Q: What does ML-r2SCAN give for Ca1 Ga7 Pt1 Ta9 (Imm2)?
A: The unscreened plasma energy of the conduction electrons is 2.5 eV.

Q: What does ML-r2SCAN give for Ba1 Mg1 Pt1 (P4/nmm)?
A: The unscreened plasma energy of the conduction electrons is 3.3 eV.

Task: estimate the ML-r2SCAN result for CaPtIn5 (P4/mmm).
Answer: unscreened plasma energy of the conduction electrons 5.6 eV

Task: estimate the ML-r2SCAN result for Al3 Cr4 Ga1 V4 W4 (P321).
Answer: unscreened plasma energy of the conduction electrons 2.0 eV